These calculated values have been blurred a little, so none is exact

* corundum alumina (space group R3̄c, No. 167), Na interstitial migration, q = +1: approximate HSE06 migration barrier (within the (0 0 1) plane) 3.02 eV
* hafnium oxide (space group Pca2₁, No. 29), N–F defect pair (N_O–F_O): approximate HSE06 transition level above valence band (+2/+1) 1.59 eV